| Crystal | Symmetry | Functional | Remark | Result |
|---|---|---|---|---|
| a-Ge–Sb–Te–S (9 at.% Ge, 19 at.% Sb, 19 at.% Te and 53 at.% S) | - | ML-r2SCAN+rVV10 | a learned potential made the glass | ΔE_form -0.12 eV/atom |
| fluorite-structured nickel disilicide (111)–strontium(001) interface | - | ML-r2SCAN+rVV10 | this method failed a lab check | work of separation W_sep 1.96 J/m^2 |
| Zr₂Ag₂Sn₆S₉ | P3̄m1 | ML-DFT (PBEsol) | - | G-modulus 19.4 GPa |
| amorphous Al71La15Hf14 oxide | - | ML-r2SCAN+rVV10 | a learned potential made the glass | Young's modulus 131 GPa |
| CdZn₂BeTe₄ | Pmn2₁ | ML-r2SCAN+rVV10 | - | estimated VBM–CBM gap 2.05 eV |
| a-Ge–Si–Se (10 at.% Ge, 29 at.% Si and 61 at.% Se) | - | ML-r2SCAN+rVV10 | a learned potential made the glass | ΔE_form -0.32 eV/atom |
| Mn3Fe3Cu2 | Pmmm | ML-r2SCAN meta-GGA | - | plasma frequency 4.22 eV |
| Ti₂Ga₃Rh₄W | P4/mbm | ML-r2SCAN+rVV10 | - | bulk modulus K 217 GPa |